Output of a DFT surrogate for possibly hypothetical materials (not simulated directly).

La2Y3Sc2InO5 in P4/mmm / ML-r2SCAN meta-GGA / solar absorptance of an opaque sample: 50 %
Yb2Cu7Si4Pd7 in P42/mnm / ML-r2SCAN meta-GGA / ρλ product along the least favorable axis: 22 ×10⁻¹⁶ Ω m²
Ba2Zn6InGa intermetallic in R-3m / ML-r2SCAN meta-GGA / average interband ε₂ between 800 and 2500 nm: 43
HfMg2Cu9Sn in Cm / ML-r2SCAN meta-GGA / R(650 nm): 69 %
FeHf3S6 (iron hafnium sulfide) in P6322 / ML-r2SCAN meta-GGA / largest sphere-integrated spin magnetisation: 3.2 Bohr magnetons
YScRuPt intermetallic in P4mm / ML-r2SCAN meta-GGA / density of states at the Fermi energy: 0.28 per eV per atom
CaMg4Be4Zn7O16 in C2/m, at 300 K / ML-r2SCAN meta-GGA / lattice thermal conductivity along the c axis: 8 W/(m·K)
FeSnGe (iron tin germanide) in Fddd, neutral point defect V_Fe, Fe-rich / ML-r2SCAN meta-GGA / ΔE_f without atomic relaxation: 0.7 eV
K2YAg2Bi3S8 in P21, at 300 K / ML-r2SCAN meta-GGA / phononic part of the thermal conductivity: 0.7 W/(m·K)
Nd2MgPtO6 (neodymium magnesium platinum oxide) in P21/c / ML-r²SCAN shifted to the HSE06 gap / direct-transition absorption onset at α = 10 × 10⁴ cm⁻¹: 4.6 eV
film of PdGe on GaN(000-1) / ML-r²SCAN with HSE06 band edges (remark: this method failed a lab check) / p-type barrier height: 1.9 eV
Ag3Sn6As (silver tin arsenide) in P2/m / ML-r2SCAN meta-GGA / Pugh's ratio B/G: 3.3
HgBe7Te8 in C2, interstitial H / ML-r²SCAN, against HSE06's band edges / min(E_T − E_V, E_C − E_T) for the deepest defect level: 0.7 eV
PuGaTe in Imma / ML-r2SCAN meta-GGA / density of states at the Fermi energy: 0.56 per eV per atom
MgCl2 in Pbcn / ML-r²SCAN with spin–orbit coupling / E_g (r2SCAN+SOC): 6.3 eV
film of VIr3 on Si(001), with interfacial Pt / ML-r²SCAN with HSE06 band edges (remark: this method failed a lab check) / p-type barrier height: 0.4 eV